These calculated values have been blurred a little, so none is exact

polar orthorhombic HfO2, nearest-neighbor pair of a missing O atom and Mg substituting for Hf
functional: approximate HSE06
remark: the host may rearrange around Mg_Hf–v_O(+2)
E_C − ε(+2/0): 4.75 eV

monoclinic ZrO2, Sc on Zr's site next to Si on Zr's site
functional: approximate HSE06
CBM-referenced depth of ε(0/-1): 4.22 eV

hexagonal La2O3, Hf_La substitution next to N replacing an O atom
functional: approximate HSE06
energy of the +3/0 transition below the conduction band bottom: 2.97 eV

hafnon (HfSiO4), O monovacancy next to one F atom in place of a host O atom
functional: approximate HSE06
ε(+3/+1) measured down from the conduction band edge: 3.21 eV

zinc-blende GaAs, Cu_Ga substitutional defect with the Si_Ga substitutional defect as its nearest neighbour
functional: approximate HSE06
remark: at or just beyond a band edge in HSE06
energy of the +1/0 transition below the conduction band bottom: 1.01 eV

zircon, ZrSiO4, substitutional N on the O site and F occupying one O site on neighbouring sites
functional: approximate HSE06
energy of the +1/0 transition below the conduction band bottom: 4.5 eV

α-Al2O3, C_Al-Cl_O complex
functional: approximate HSE06
remark: C_Al–Cl_O(-2) can rearrange into a lower defect; C_Al–Cl_O(-2) has rearranged away from the named sites; C_Al–Cl_O can rearrange into a lower defect
energy of the 0/-2 transition below the conduction band bottom: 2.43 eV

diamond cubic Si (Fd-3m), B_Si-Cr_i complex
functional: approximate HSE06
ε(+1/0) measured down from the conduction band edge: 0.85 eV

wurtzite AlN, substitutional S on the N site and S occupying one N site on neighbouring sites
functional: approximate HSE06
remark: at or just beyond a band edge in HSE06
CBM-referenced depth of ε(-1/-2): -0.56 eV

wurtzite GaN (P63mc), first-neighbour pair formed by the Ga monovacancy and a vacant N site
functional: approximate HSE06
charge transition level (-1/-2) below the conduction band minimum: 1.23 eV